# Neural-network predictions for possibly hypothetical materials (not first-principles results)

With ML-r2SCAN+rVV10, we obtain for Li6MgAgSbAs2 (No. 25) a Tr(κL)/3 of the isotopically pure material at 300 K (BTE, r2SCAN functional) of 1.77 W m⁻¹ K⁻¹.

Calculations on the magnesium titanium fluoride Mg2TiF8 (No. 12) (at 300 K) with ML-r2SCAN yield an isotopically pure lattice thermal conductivity of 4.8 W m⁻¹ K⁻¹.

With ML-r2SCAN+U, we obtain for the sodium lithium manganese oxide NaLiMnO3 (No. 12) (at 300 K) an isotopically pure lattice thermal conductivity of 10.4 W m⁻¹ K⁻¹.

Calculations on the cesium barium chromium fluoride CsBaCrF6 (No. 163) (at 300 K) with ML-r2SCAN+U yield an isotopically pure lattice thermal conductivity of 0.86 W m⁻¹ K⁻¹.

Calculations on the copper indium hafnium telluride CuInHfTe4 (No. 82) (temperature: 300) with ML-r2SCAN yield a Tr(κL)/3 of the isotopically pure material at 300 K (BTE, r2SCAN functional) of 2.18 W m⁻¹ K⁻¹.

Calculations on Ca3(LaO3)2 (No. 167) (at 300 K) with ML-r2SCAN yield an isotopically pure lattice thermal conductivity of 1.89 W m⁻¹ K⁻¹.

Calculations on NaLiMgSnSe4 (P1) (temperature: 300) with ML-r2SCAN+rVV10 yield a Tr(κL)/3 of the isotopically pure material at 300 K (BTE, r2SCAN functional) of 1.44 W m⁻¹ K⁻¹.

Calculations on sodium tricyanomelaminate trihydrate (C6H6N9Na3O3) (No. 190) (at 300 K) with ML-r2SCAN yield an isotopically pure lattice thermal conductivity of 1.81 W m⁻¹ K⁻¹.

Calculations on SiSeO4 (No. 15) with ML-r2SCAN yield a Tr(κL)/3 of the isotopically pure material at 300 K (BTE, r2SCAN functional) of 5.0 W m⁻¹ K⁻¹.

Calculations on U2SiSe4 (No. 62) with ML-r2SCAN yield a Tr(κL)/3 of the isotopically pure material at 300 K (BTE, r2SCAN functional) of 1.38 W m⁻¹ K⁻¹.

With ML-r2SCAN+rVV10, we obtain for Ba2Sr5B4S13 (No. 15) (at 300 K) an isotopically pure lattice thermal conductivity of 0.83 W m⁻¹ K⁻¹.

Calculations on SrCa2O3 (Immm) (at 300 K) with ML-r2SCAN yield an isotopically pure lattice thermal conductivity of 9.0 W m⁻¹ K⁻¹.

With ML-r2SCAN+rVV10, we obtain for the potassium silver thorium sulfide KAgThS3 (No. 63) a Tr(κL)/3 of the isotopically pure material at 300 K (BTE, r2SCAN functional) of 1.68 W m⁻¹ K⁻¹.

With ML-r2SCAN, we obtain for cesium calcium fluoride (CsCaF3) (No. 221) (at 300 K) an isotopically pure lattice thermal conductivity of 2.71 W m⁻¹ K⁻¹.

With ML-r2SCAN, we obtain for DyZnNO (No. 166) (at 300 K) an isotopically pure lattice thermal conductivity of 10.0 W m⁻¹ K⁻¹.

Calculations on the strontium yttrium gallium oxide SrY3GaO7 (No. 31) (at 300 K) with ML-r2SCAN yield an isotopically pure lattice thermal conductivity of 2.27 W m⁻¹ K⁻¹.